Machine-learning estimates, not calculations

compound & method & ideal work of separation [J/m²] \\
\hline
Ti(10-10) on a ScGe(010) substrate & ML-predicted r2SCAN+rVV10 & 2.91 \\
InTaO$_{4}$(010) on a Na$_{3}$Sb(10-10) substrate & ML-predicted r2SCAN+rVV10 & 1.02 \\